Task: estimate the ML-PBEsol result for ZnSn24Ge8B3 in P321, no. 150.
Answer: ρ(300 K) 69 μΩ·cm

Q: What does ML-r2SCAN+rVV10 with HSE06 band edges give for cubic GaAs (110) on top of rhombohedral BaGeF6 (01-12)?
A: The valence band lineup (film measured from the substrate) is 5.9 eV.

Task: estimate the ML-r2SCAN result for La4Hf8FeNiPt2 in I4/mmm, no. 139.
Answer: ħω_p 2.7 eV

Task: estimate the ML-HSE06 result for BaInP in P4/m, no. 83.
Answer: predicted bandgap energy 0.0 eV

Task: estimate the ML-r2SCAN+rVV10 with HSE06 band edges result for I-42d CdGeAs2(110) on R-3m TlSbTe2(10-11).
Answer: valence band lineup (film measured from the substrate) -0.2 eV

Q: What does ML-r2SCAN with HSE06 band edges give for Hf_Ag in AgGa3As2Se2 in P-4m2, no. 115 (remark: further charges may be stable)?
A: The E(+/0) - E_VBM is 0.9 eV.

Q: What does ML-r2SCAN+rVV10 give for ordered SrTe0.75Se0.25 in Cmmm, no. 65?
A: The electron effective mass m* is 0.4 m₀.

Q: What does ML-r2SCAN+rVV10 give for ordered Ca2Mg0.5Zn0.5TiO5 in C2, no. 5?
A: The hole mass is 2.2 m₀.

Q: What does ML-r2SCAN give for CsN3 in I4/mcm?
A: The lattice contribution to the thermal conductivity at room temperature (directional average, single isotope per element, r2SCAN + BTE) is 0.9 W m⁻¹ K⁻¹.

Task: estimate the ML-r2SCAN result for YZnVO5 in P21/c, no. 14.
Answer: electron effective mass m* 5 m₀

Task: estimate the ML-r2SCAN+rVV10 result for hexagonal PtSb (10-10)/cubic TaIr3 (111) (remark: this method failed a lab check).
Answer: W_sep 2.7 J/m^2

Task: estimate the ML-r2SCAN+rVV10 result for C21H15F2CuO in P21, no. 4.
Answer: electron effective mass m* 6 m₀

Q: What does an ML model of a dielectric-dependent hybrid + spin-orbit coupling give for the NaSb0.5Ta0.5O3/Sr0.5Ba0.5TiO3 interface on K0.5Ag0.5NbO3(001) (remark: this method failed a lab check)?
A: The valence band lineup (first layer measured from the second layer) is -0.8 eV.

Q: What does ML-r2SCAN with HSE06's shift give for melt-quenched amorphous strontium-tellurium-selenium (18 at.% Sr, 46 at.% Te and 36 at.% Se) (remark: a learned potential made the glass; this method failed a lab check)?
A: The predicted Tauc band gap is 1.0 eV.

Q: What does ML-r2SCAN give for amorphous Hf50Ta30La20 oxide (remark: a learned potential made the glass)?
A: The ε(0) is 20.

Task: estimate the ML-r2SCAN result for V3GaN6 in P-62m.
Answer: compression modulus 161 GPa

Q: What does ML-r2SCAN on a learned potential's paths give for diffusion of interstitial hydrogen in CeNiSnH in Pnma, no. 62 (path: the easiest)?
A: The migration energy is 0.4 eV.

Task: estimate the ML-HSE06 + spin-orbit coupling result for the Ga0.3125In0.6875Sb/In0.1875Al0.8125As0.25Sb0.75 interface on In0.125Al0.875Sb(110) (remark: this method failed a lab check).
Answer: conduction band lineup (second layer measured from the first layer) 0.5 eV

Task: estimate the ML-r2SCAN result for Nb15TcS16 in Im-3m, no. 229.
Answer: compression modulus 152 GPa

Q: What does ML-r2SCAN+rVV10 give for Rb2PbCeSe4 in P2/m, no. 10 (temperature: 300)?
A: The lattice contribution to the thermal conductivity at room temperature (directional average, single isotope per element, r2SCAN + BTE) is 1.3 W m⁻¹ K⁻¹.

Q: What does an ML model of the study of adsorption in HSE06 (starting from r2SCAN's structures) give for the (0001) facet of NaCuMnSe2 in P3m1, no. 156?
A: The Ead of H using HSE06 is 1.3 eV.

Task: estimate the ML-r2SCAN result for the (11-20) facet of Ba2PtCu in P63/mmc, no. 194.
Answer: vacuum work function 2.3 eV

Task: estimate the ML-r2SCAN result for Tl2RuBr2F4 in P-1, no. 2.
Answer: predicted bandgap energy 0.5 eV

Task: estimate the ML-r2SCAN result for the (112) facet of Sc2In3Ga8Mo in Pmmm, no. 47.
Answer: surface formation energy 0.8 J/m^2

Q: What does ML-r2SCAN give for SrZn28Hg3O32 in P4/mmm, no. 123?
A: The total (electronic + ionic) dielectric constant is 20.

Q: What does ML-r2SCAN+rVV10 give for melt-quenched amorphous Ti19.2Bi17O63.8 (remark: a learned potential made the glass)?
A: The mass density is 6.6 g/cm³.

Task: estimate the ML-r2SCAN+rVV10 with HSE06 band edges result for orthorhombic CsPbBr3 (010) on top of cubic CaTe (100).
Answer: valence band lineup (film measured from the substrate) -0.8 eV

Q: What does ML-r2SCAN+rVV10 give for K2Ge3As3 in Pnnm, no. 58?
A: The hole mass is 1.3 m₀.

Task: estimate the ML-r2SCAN+U result for the (01-12) surface of CuNbWO6 in R3.
Answer: ionization potential 6.2 eV

Q: What does ML-r2SCAN give for Ta2MoFe6 in I41/amd, no. 141?
A: The shear modulus of elasticity is 95 GPa.

Q: What does ML-r2SCAN give for Ti7Zn3 in C2/m, no. 12?
A: The formation energy from the elements is -0.1 eV/atom.

Q: What does ML-r2SCAN give for KAs4S6(N3) in P6/mmm, no. 191?
A: The electron effective mass m* is 0.8 m₀.